Surrogate-model predictions

compound  functional  remark  work of separation [J m-2]
Fm-3m Cu(110) on Pm-3m ErMg(110)  ML-predicted r2SCAN+rVV10  -  2.9
Cmcm Pd3Te2(010) on Pm-3m KZnF3(110)  ML-predicted r2SCAN+rVV10  this method failed a lab check: work of separation  0.5